## MgZr2Sr6 in #191
ML-DFT (r2SCAN) results
estimated band gap: 0.00 eV

## BaHfN2 in #129, neutral Hf-site vacancy (VHf), Hf-rich
ML-DFT (r2SCAN) results
defect formation energy: 9.46 eV

## non-crystalline Se29Te27Ga25P19
ML-r2SCAN+rVV10 results
remark: a learned potential made the glass
density: 4.68 g/cm³

## (110)-oriented C8H12N2O4 surface in #2, from the bulk band edges
ML-hybrid DFT (HSE06) results
ionization energy: 6.75 eV

## LaTaO4 in #88
ML-DFT (r2SCAN) results
remark: without LO-TO splitting
top optical phonon: 824 cm-1

## (100)-oriented CaFe2O4-type BaGd2O4 surface, from the bulk band edges
ML-DFT (r2SCAN) results
ionization energy: 3.26 eV

## amorphous Si86Ta9Sc5 oxynitride with 37% N
an ML model of a learned potential results
density: 3.22 g/cm³

## (12-30)-oriented Ti6TaIn7Sn26 surface in #147
ML-DFT (r2SCAN) results
adsorption energy of Cl by r2SCAN: -1.65 eV

## BaCaZn8Se10 in #115
ML-r2SCAN+rVV10 results
bulk modulus: 59 GPa

## film of orthorhombic MgTi2O5(001) on cubic Ge(110)
ML-r2SCAN+rVV10 with HSE06 band edges results
valence offset (film less substrate): -3.54 eV

## Er3Rh2In3 in P-62m
ML-DFT (r2SCAN) results
plasma frequency: 4.12 eV

## Zn2TeSeO4 in R-3c
ML-r2SCAN+U results
estimated band gap: 2.36 eV

## Zr4Ta2AlZn2Rh in #139, neutral Zr-site vacancy (VZr), Zr-rich
ML-DFT (r2SCAN) results
defect formation energy: 2.49 eV

## Fe(110)–MgO(110) interface
ML-r2SCAN+rVV10 with HSE06 band edges results
electron barrier: 2.78 eV

## film of tetragonal Cu2ZnSiTe4(001) on α-GaGeTe(0001), fit 2
ML-r2SCAN+rVV10 with HSE06 band edges results
valence offset (film less substrate): 0.35 eV

## ZnV2Se4 in #46
ML-DFT (r2SCAN) results
shear modulus: 35.7 GPa

## olivine-type Mg2GeSe4, Sc on the Mg site (ScMg)
ML-r2SCAN with HSE06 band edges results
remark: further charges may be stable
transition level above valence band (0/-1): 2.24 eV

## cubic KZnF3(110) grown on monoclinic YNbO4(22-1), fit 2
ML-r2SCAN+rVV10 results
remark: this method failed a lab check
work of separation: 1.59 J/m²

## YCuTeS in #156, S-site vacancy (VS)
ML-r2SCAN with HSE06 band edges results
remark: further charges may be stable
transition level above valence band (+1/0): 0.64 eV

## B solute in Ta at 500 K
ML-DFT (r2SCAN) results
free energy of segregation to grain boundaries: -2.65 eV

## non-crystalline Ge41Te29Se17P13
ML-r2SCAN+rVV10 results
remark: a learned potential made the glass
Young's modulus: 29.7 GPa

## delafossite PtCoO2(01-12)/marcasite IrN2(101) contact
ML-r2SCAN+rVV10 with HSE06 band edges results
remark: this method failed a lab check
electron barrier: 0.90 eV

## P63/mmc La(0001) on R-3c AlF3(10-14)
ML-r2SCAN+rVV10 results
remark: this method failed a lab check
work of separation: 1.23 J/m²

## Sr6Se5S in C2/m, (10-1) surface, from the bulk band edges
ML-r2SCAN+rVV10 results
ionization energy: 4.81 eV

## β-Al0.5In0.5GaO3/β-Al1.5In0.25Ga0.25O3 on β-Ga2O3(001)
an ML model of a dielectric-dependent hybrid + spin-orbit coupling results
remark: this method failed a lab check
hole barrier from the first layer into the second: 0.52 eV

## AlGa3Se5 in #1
ML-r2SCAN+rVV10 results
estimated band gap: 1.91 eV

## Sr3HfNb3N8 in #166
ML-DFT (r2SCAN) results
plasma frequency: 2.79 eV

## tetragonal Zr3Te(110)/trigonal MgO2H2(0001) contact, fit 2
ML-r2SCAN+rVV10 with HSE06 band edges results
remark: this method failed a lab check
electron barrier: 1.40 eV

## (112)-oriented Mn2ZrO4 surface in #91, from the bulk band edges
ML-hybrid DFT (HSE06) results
ionization energy: 5.39 eV

## amorphous Fe70Ti9Co9Nb12
ML-DFT (r2SCAN) results
remark: a learned potential made the glass; the modulus is about 15% above a fully relaxed glass's
Young's modulus: 138 GPa

## NbAl3 on InAs(110)
ML-DFT (r2SCAN) results
interface energy: 1.26 J/m²

## Re2IrCu6 in #164
ML-DFT (r2SCAN) results
bulk modulus: 221 GPa